Estimates for ideal, clean interfaces

With estimated r2SCAN+rVV10, we obtain for Ti$_2$InN(10$\bar{1}$0) with a ThP(100) overlayer a work of separation of 1.29 J/m².

With estimated r2SCAN+rVV10, we obtain for NbAs$_2$(20$\bar{1}$) with a Mo$_3$Al$_2$C(100) overlayer a work of separation of 2.73 J/m².